Machine-learning estimates for possibly hypothetical materials (not first-principles results):

We ran ML-DFT-r2SCAN on DySCl (space group P2$_1$/c) and found that its average phonon frequency is 173 cm^-1.
We ran ML-r2SCAN + spin-orbit coupling on SrBe$_2$As$_2$ (space group I4/mmm) and found that its electronic band gap at the r2SCAN+SOC level is 0.67 eV.